These calculated values have been blurred a little, so none is exact

With approximate HSE06, we obtain for a single W atom replacing Hf next to Sc occupying one Hf site in monoclinic HfO2 in P21/c a reaction energy gain for Sc_Hf(-1) + W_Hf(-1) → Sc_Hf–W_Hf(-2) of -0.54 eV.